Machine-learning estimates, not calculations

Within surrogate r2SCAN+rVV10, I4/mmm TiGa3(101) on P-3m1 SnS2(0001) (remark: this method failed a lab check: work of separation) is found to have a work of separation W_sep of 1.7 J m⁻².
Within surrogate r2SCAN+rVV10, δ-NbN(100)/Mo3Al2C(100) is found to have a work of separation W_sep of 3.68 J m⁻².
Ag2O(110)/ScAlN2(110) [wurtzite (10-10)] was studied in surrogate r2SCAN+rVV10, where its work of separation W_sep equals 1.96 J m⁻².
Pt(110)/ThRh3(100) was studied in surrogate r2SCAN+rVV10, where its work of separation W_sep equals 4.7 J m⁻².
Within surrogate r2SCAN+rVV10, P42/mnm IrO2(100) on I4/mmm In(101) is found to have a work of separation W_sep of 2.44 J m⁻².
Within surrogate r2SCAN+rVV10, CuS(0001)/Tl(10-10) is found to have a work of separation W_sep of 1.07 J m⁻².
Ti5Si3(0001)/Hf(0001) was studied in surrogate r2SCAN+rVV10, where its work of separation W_sep equals 3.77 J m⁻².
HfMo2(100)/SrO2(001) was studied in surrogate r2SCAN+rVV10 (remark: this method failed a lab check: work of separation), where its work of separation W_sep equals 4.76 J m⁻².
Within surrogate r2SCAN+rVV10, Co2AlSi2(11-20)/LuIr2(110) is found to have a work of separation W_sep of 4.11 J m⁻².
Fm-3m Ag(110) on Pm-3m TmTl(100) was studied in surrogate r2SCAN+rVV10, where its work of separation W_sep equals 2.42 J m⁻².
WC(11-20)/Ca2Al2O5(010) was studied in surrogate r2SCAN+rVV10 (remark: this method failed a lab check: work of separation), where its work of separation W_sep equals 2.3 J m⁻².
a film of Li(110) on brookite-structured TiO2(001) was studied in surrogate r2SCAN+rVV10 (remark: this method failed a lab check: a work of adhesion's change between two substrates), where its work of separation W_sep equals 2.14 J m⁻².
P21/m Ir4Si5(100) on R-3m RbErS2(0001) was studied in surrogate r2SCAN+rVV10 (remark: this method failed a lab check: work of separation), where its work of separation W_sep equals 0.37 J m⁻².
NbGa3(112)/cubic LaAlO3(110) was studied in surrogate r2SCAN+rVV10 (remark: this method failed a lab check: work of separation), where its work of separation W_sep equals 1.32 J m⁻².
Within surrogate r2SCAN+rVV10, Li(111)/Cu(111) is found to have a work of separation W_sep of 1.96 J m⁻².
ThN(100)/BaF2(110) was studied in surrogate r2SCAN+rVV10 (remark: this method failed a lab check: work of separation), where its work of separation W_sep equals 0.72 J m⁻².
Within surrogate r2SCAN+rVV10, Rh(111)/ZnSe(111)B (remark: this method failed a lab check: work of separation) is found to have a work of separation W_sep of 1.99 J m⁻².
TaC(100)/CaMg2Sb2(10-11) was studied in surrogate r2SCAN+rVV10 (remark: this method failed a lab check: work of separation), where its work of separation W_sep equals 0.81 J m⁻².
Within surrogate r2SCAN+rVV10, P63/mmc LiO(10-12) on P-4m2 CdZnTe2(100) [zincblende (110)] is found to have a work of separation W_sep of 0.78 J m⁻².
I41md NbAs(101) on I-42d CuAlSe2(101) was studied in surrogate r2SCAN+rVV10 (remark: this method failed a lab check: work of separation), where its work of separation W_sep equals 1.69 J m⁻².
MgSe(100)/AcOCl(001) was studied in surrogate r2SCAN+rVV10, where its work of separation W_sep equals 0.32 J m⁻².
B6P(10-11)/TiO2(110) [P42/mnm] was studied in surrogate r2SCAN+rVV10, where its work of separation W_sep equals 2.13 J m⁻².
Fm-3m ScSb(100) on Fm-3m ThGe(100) was studied in surrogate r2SCAN+rVV10, where its work of separation W_sep equals 1.76 J m⁻².
Within surrogate r2SCAN+rVV10, CuAl2(211)/Sn(100) is found to have a work of separation W_sep of 1.48 J m⁻².